Machine-learning estimates for possibly hypothetical materials (not first-principles results).

monoclinic Cd₇Zn₂Ba₂As₃P₁₀ (space group C2) by ML-r²SCAN => magnetic moment per atom 0.000 Bohr magnetons per atom
VRu6Ga5 (space group Cmmm) by ML-r²SCAN => smallest principal value of unscreened ħω_p 3.91 eV
monoclinic Rb₅ICl₄ (space group C2/m), temperature: 300 K by ML-r2SCAN+rVV10 => κ_L 0.84 W/m·K
V(110)–GeO₂(0001) (quartz structure) interface by ML-r2SCAN+rVV10 (remark: this method failed a lab check) => effective work of adhesion min(W_sep, 2γ_metal) 1.95 J/m2
monoclinic ScOSe₄ (space group C2/m) by ML-r2SCAN+rVV10 => real permittivity ε′ at 633 nm 5.2
tetragonal MgSr₄O₅ (space group I4), neutral magnesium vacancy, μ_Mg at the Mg-rich limit by ML-r²SCAN => change in net magnetic moment 1.62 μ_B
rhombohedral AlHf₃Ca₃ (space group R3̄m) by ML-r²SCAN => smallest principal value of unscreened ħω_p 1.37 eV
Mg2Ir5GaAl2 (space group P4/mbm) by ML-r²SCAN => Debye sound velocity v_D 3.05 km/s